Surrogate-model predictions

Al3Sc(111) on IrO2(101) (rutile structure) by ML-r2SCAN+rVV10 (remark: this method has passed no lab check, and failed one on pairs that react) -> work of interfacial separation per unit area 4.79 J/m^2
P6/mmm YSi₂(101̄0) on top of Pnma PdSi(011) by ML-r2SCAN+rVV10 -> interface separation energy 1.85 J/m^2
Fm3̄m TbTe(100) on top of I4̄ ZnGa₂Te₄(100) by ML-r2SCAN+rVV10 (remark: this method failed a lab check: work of separation) -> interface separation energy 0.67 J/m^2
Fm3̄m ScSb(100) on top of Pnma TiB(101) by ML-r2SCAN+rVV10 -> interface separation energy 2.44 J/m^2
Pnma CaZrO3(100) on Pnma GdScO3(001) by ML-r2SCAN+rVV10 -> interface separation energy 3.04 J/m^2
Fm3̄m Ir(111) on top of I4₁md NbAs(001) by ML-r2SCAN+rVV10 -> interface separation energy 5.78 J/m^2
P63/mmc Ru(0001) on Pbcn BiVO4(010) by ML-r2SCAN+rVV10 (remark: this method failed a lab check: work of separation) -> interface separation energy 1.36 J/m^2
Pm3̄m PrB₆(111) on top of Pnma TlAgTe(101) by ML-r2SCAN+rVV10 (remark: this method failed a lab check: work of separation) -> interface separation energy 0.66 J/m^2
Fd3̄m YPt₂(110) on top of R3̄m RbSmO₂(101̄4) by ML-r2SCAN+rVV10 (remark: this method failed a lab check: work of separation) -> interface separation energy 1.33 J/m^2
P4/mmm TiAl(101) on top of Pm3̄m Ti₃InN(100) by ML-r2SCAN+rVV10 -> interface separation energy 3.31 J/m^2
Pnma NiGe(001) on top of Pnnm Pd₂B(110) by ML-r2SCAN+rVV10 -> interface separation energy 2.4 J/m^2
I4/mcm Nb₅Si₃(100) on top of Fm3̄m Au(111) by ML-r2SCAN+rVV10 -> interface separation energy 3.48 J/m^2
Pm3̄m Ti₃InN(110) on top of Fm3̄m TiN(100) by ML-r2SCAN+rVV10 -> interface separation energy 3.58 J/m^2
Fm3̄m VN(100) on top of Fm3̄m SrO(100) by ML-r2SCAN+rVV10 (remark: this method failed a lab check: work of separation) -> interface separation energy 0.75 J/m^2
Pm-3n Nb3Au(111) on P-3m1 CaCd2Sb2(0001) by ML-r2SCAN+rVV10 (remark: this method failed a lab check: work of separation) -> interface separation energy 2.12 J/m^2
I4/mcm Cr₅B₃(001) on top of I4/mcm Ir₃Si(001) by ML-r2SCAN+rVV10 -> interface separation energy 6.81 J/m^2
P4/mmm BaNb₄O₆(001) on top of Fm3̄m TiC(100) by ML-r2SCAN+rVV10 -> interface separation energy 2.81 J/m^2
P6₃/mmc Tb(101̄0) on top of I4₁/amd TiO₂(101) by ML-r2SCAN+rVV10 (remark: this method failed a lab check: work of separation) -> interface separation energy 2.64 J/m^2
P6₃/mcm Zr₅Si₃(0001) on top of C2/m TaAs₂(201̄) by ML-r2SCAN+rVV10 -> interface separation energy 2.83 J/m^2
Cmcm Hf₃AlN(001) on top of F4̄3m SiGe(110) by ML-r2SCAN+rVV10 (remark: this method failed a lab check: work of separation) -> interface separation energy 2.74 J/m^2
Pm-3m SrTiO3(110) on P-4m2 AlGaAs2(001) [zincblende (100)] by ML-r2SCAN+rVV10 -> interface separation energy 0.75 J/m^2
Fm3̄m Ir(111) on top of F4̄3m CuI(110) by ML-r2SCAN+rVV10 (remark: this method failed a lab check: work of separation) -> interface separation energy 1.37 J/m^2
Pm-3m ZrRh3(110) on Pnma YScO3(100) by ML-r2SCAN+rVV10 (remark: this method failed a lab check: work of separation) -> interface separation energy 2.17 J/m^2
Cmcm ZrSi(001) on top of Fm3̄m Pt(100) by ML-r2SCAN+rVV10 -> interface separation energy 5.15 J/m^2
Pm3̄m TbMg(100) on top of Fm3̄m ZrN(100) by ML-r2SCAN+rVV10 -> interface separation energy 2.08 J/m^2
Pm3̄m ZrIr₃(110) on top of Cmcm YGe₃(021) by ML-r2SCAN+rVV10 -> interface separation energy 4.06 J/m^2
Pnma Pt₃Ge₂(100) on top of Fm3̄m PbS(110) by ML-r2SCAN+rVV10 (remark: this method failed a lab check: work of separation) -> interface separation energy 1.6 J/m^2
Fm3̄m Ag(111) on top of Fdd2 Y₃Ge₅(001) by ML-r2SCAN+rVV10 -> interface separation energy 1.61 J/m^2
Fd3̄m Si(100) on top of I4/mmm Ba₂PbO₄(001) by ML-r2SCAN+rVV10 -> interface separation energy 2.41 J/m^2
Pmc2₁ InGaN₂(010) [wurtzite (10-10)] on top of P6₃/mmc K₃P(101̄0) by ML-r2SCAN+rVV10 -> interface separation energy 1.1 J/m^2
Pbcn Mo₂C(010) on top of Pm3̄m LuPd(110) by ML-r2SCAN+rVV10 -> interface separation energy 3.38 J/m^2
Pnma Co₂Si(001) on top of P6₃/mmc Hf₂S(0001) by ML-r2SCAN+rVV10 -> interface separation energy 4.45 J/m^2